Properties predicted by machine learning (not calculations).

Task: estimate the ML-r²SCAN result for Fe3Se [P6322].
Answer: electrical resistivity at 300 K 49 μΩ cm

Task: estimate the ML-r²SCAN result for Cu3 In2 S2 [R-3m].
Answer: electrical resistivity at 300 K 37.1 μΩ cm

Task: estimate the ML-r²SCAN result for Fe1 Ge1 Mn1 [Pmmn].
Answer: electrical resistivity at 300 K 50 μΩ cm

Q: What does ML-r²SCAN give for La4 Ni1 Ru2 [Fdd2]?
A: The electrical resistivity at 300 K is 199 μΩ cm.

Q: What does ML-r²SCAN give for As2 B2 C2 Ho1 Ti4 [P6$_3$/mmc]?
A: The electrical resistivity at 300 K is 33.4 μΩ cm.

Task: estimate the ML-r²SCAN result for LaRh2B2C [I4/mmm].
Answer: electrical resistivity at 300 K 14.0 μΩ cm

Q: What does ML-r²SCAN give for Sc4ZrN5 [I4/m]?
A: The electrical resistivity at 300 K is 13.3 μΩ cm.

Q: What does ML-r²SCAN give for Zr3GaO16 [P4/mcc]?
A: The electrical resistivity at 300 K is 105 μΩ cm.